Surrogate-model predictions

ML-r2SCAN+rVV10 gives TiO<sub>2</sub>(100) (P4<sub>2</sub>/mnm) covered by rhombohedral CuRhO<sub>2</sub>(10-14) an interface separation energy of 1.91 J m⁻².

ML-r2SCAN+rVV10 predicts that tetragonal BaS<sub>3</sub>(001) covered by tetragonal TaO<sub>2</sub>(110) (remark: this method failed a lab check: work of separation) has an interface separation energy of 1.81 J m⁻².

ML-r2SCAN+rVV10 predicts that orthorhombic YSi(010) covered by orthorhombic Pt<sub>3</sub>Ge<sub>2</sub>(100) has an interface separation energy of 3.52 J m⁻².

ML-r2SCAN+rVV10 gives cubic ScPtSb(100) covered by hexagonal VP(10-10) (remark: this method failed a lab check: work of separation) an interface separation energy of 2.13 J m⁻².